Estimates from a network trained on simulations for known or invented materials.

[an ML model of the study of adsorption in HSE06+D4 (starting from r2SCAN+rVV10's structures)] Ni3IrCu2 [Fddd, orthorhombic], (110) surface: adsorption energy of S by HSE06+D4 = -2.29 eV
[ML-r2SCAN+rVV10] non-crystalline LaN (atomic ratio La:N = 56:44, ρ = 2.488 g/cm³) (remark: a learned potential made the glass): Young's modulus = 68 GPa
[ML-r2SCAN] BaCO3 [Pnma, orthorhombic]: static dielectric constant = 7.5
[ML-r2SCAN+rVV10] interface between Pd(001) and Ca-terminated CaTiO3(010) (remark: this method failed a lab check): work of separation = 1.22 J/m²
[ML-r2SCAN+rVV10 with HSE06 band edges] SrPd5(10-10) on top of Mg4Ta2O9(0001) (remark: this method failed a lab check): electron barrier = 1.94 eV
[ML-r2SCAN] amorphous Al67Zr21B12 oxide (remark: a learned potential made the glass): static dielectric constant = 10.8
[ML-HSE06] AgSbIn4S8 [P-4, tetragonal]: estimated band gap = 1.91 eV
[an ML model of the study of a defect (r2SCAN, against HSE06's band edges, with one trapped carrier's self-interaction removed)] ZrGeO4 [P-1], interstitial H (remark: further charges may be stable): defect's formation energy in mid-gap, under the growth that favours it = 0.35 eV